{"compound": "Sm2Os2Al", "space_group": "R3c", "method": "ML-r²SCAN", "root-mean-square Fermi velocity [×10⁵ m/s]": 2.67}
{"compound": "Al3Au5H2", "space_group": "Cmcm", "method": "ML-r²SCAN", "root-mean-square Fermi velocity [×10⁵ m/s]": 9.1}
{"compound": "As2Ca3Co4", "space_group": "Im-3m", "method": "ML-r²SCAN", "root-mean-square Fermi velocity [×10⁵ m/s]": 3.36}
{"compound": "Mo6PdRh9Ru9V14", "space_group": "C2/m", "method": "ML-r²SCAN", "root-mean-square Fermi velocity [×10⁵ m/s]": 2.93}
{"compound": "CrMnIrGe", "space_group": "F-43m", "method": "ML-r²SCAN", "root-mean-square Fermi velocity [×10⁵ m/s]": 3.27}
{"compound": "Ca2IrPtSn4", "space_group": "P-6m2", "method": "ML-r²SCAN", "root-mean-square Fermi velocity [×10⁵ m/s]": 6.98}
{"compound": "Al15Ga4Mg5", "space_group": "P4/mmm", "method": "ML-r²SCAN", "root-mean-square Fermi velocity [×10⁵ m/s]": 8.8}
{"compound": "As23BaHf15Mg7", "space_group": "P-3m1", "method": "ML-r²SCAN", "root-mean-square Fermi velocity [×10⁵ m/s]": 5.58}
{"compound": "Cu3Hf4", "space_group": "I4/mmm", "method": "ML-r²SCAN", "root-mean-square Fermi velocity [×10⁵ m/s]": 4.41}
{"compound": "Ag2Pd10Rh3Sn5Sr2", "space_group": "Pm-3m", "method": "ML-r²SCAN", "root-mean-square Fermi velocity [×10⁵ m/s]": 4.24}
{"compound": "Ag4RuSr", "space_group": "Cmmm", "method": "ML-r²SCAN", "root-mean-square Fermi velocity [×10⁵ m/s]": 5.46}
{"compound": "Mn9Te2", "space_group": "I41/amd", "method": "ML-r²SCAN", "root-mean-square Fermi velocity [×10⁵ m/s]": 1.83}
{"compound": "Mg3CuAu4", "space_group": "P4/mmm", "method": "ML-r²SCAN", "root-mean-square Fermi velocity [×10⁵ m/s]": 12.2}
{"compound": "Th2Ir2In", "space_group": "Cmmm", "method": "ML-r²SCAN", "root-mean-square Fermi velocity [×10⁵ m/s]": 5.06}
{"compound": "CaMgAu2Ge2", "space_group": "P-3m1", "method": "ML-r²SCAN", "root-mean-square Fermi velocity [×10⁵ m/s]": 7.86}
{"compound": "MgNi2Ru", "space_group": "Cmcm", "method": "ML-r²SCAN", "root-mean-square Fermi velocity [×10⁵ m/s]": 3.17}
{"compound": "Nb6MoRh5", "space_group": "Immm", "method": "ML-r²SCAN", "root-mean-square Fermi velocity [×10⁵ m/s]": 3.85}
{"compound": "AlNiScSn2", "space_group": "I-4m2", "method": "ML-r²SCAN", "root-mean-square Fermi velocity [×10⁵ m/s]": 4.93}
{"compound": "In2LaPd4Zr", "space_group": "R-3m", "method": "ML-r²SCAN", "root-mean-square Fermi velocity [×10⁵ m/s]": 4.45}
{"compound": "AlNi6Sc12", "space_group": "Im-3", "method": "ML-r²SCAN", "root-mean-square Fermi velocity [×10⁵ m/s]": 1.42}
{"compound": "ScPd2Si2", "space_group": "I4/mmm", "method": "ML-r²SCAN", "root-mean-square Fermi velocity [×10⁵ m/s]": 5.88}
{"compound": "Pd6Au23Zn", "space_group": "Fm-3m", "method": "ML-r²SCAN", "root-mean-square Fermi velocity [×10⁵ m/s]": 9.5}
{"compound": "CsNi4Sb2Ta3", "space_group": "P4/nmm", "method": "ML-r2SCAN+rVV10", "root-mean-square Fermi velocity [×10⁵ m/s]": 3.18}
{"compound": "BaLa6SiTe8", "space_group": "Cmmm", "method": "ML-r²SCAN", "root-mean-square Fermi velocity [×10⁵ m/s]": 4.36}
{"compound": "ErRuSi", "space_group": "P4/nmm", "method": "ML-r²SCAN", "root-mean-square Fermi velocity [×10⁵ m/s]": 3.79}
{"compound": "NiRu2Sc", "space_group": "P4/mmm", "method": "ML-r²SCAN", "root-mean-square Fermi velocity [×10⁵ m/s]": 4.41}
{"compound": "HLa2Pd6", "space_group": "Pccm", "method": "ML-r²SCAN", "root-mean-square Fermi velocity [×10⁵ m/s]": 5.77}
{"compound": "AlBaGe2Li", "space_group": "I-4m2", "method": "ML-r²SCAN", "root-mean-square Fermi velocity [×10⁵ m/s]": 4.36}
{"compound": "Hf3MgRu4", "space_group": "P4/mmm", "method": "ML-r²SCAN", "root-mean-square Fermi velocity [×10⁵ m/s]": 6.52}
{"compound": "AlIr2PtY", "space_group": "Ibca", "method": "ML-r²SCAN", "root-mean-square Fermi velocity [×10⁵ m/s]": 4.26}
{"compound": "GePd2Zr", "space_group": "P63/mmc", "method": "ML-r²SCAN", "root-mean-square Fermi velocity [×10⁵ m/s]": 3.54}
{"compound": "CoCu6Pd2Pt3Sb12Y6", "space_group": "Cmm2", "method": "ML-r²SCAN", "root-mean-square Fermi velocity [×10⁵ m/s]": 4.67}